Fm-3m Al(110) on F-43m LiAlSi(110)
functional: ML-r2SCAN+rVV10
remark: this method failed a lab check
work of separation: 1.4 J/m²

Rh₂Si/SiGe (001)
functional: ML-r2SCAN with HSE06 band edges
remark: this method failed a lab check
electron barrier: 0.7 eV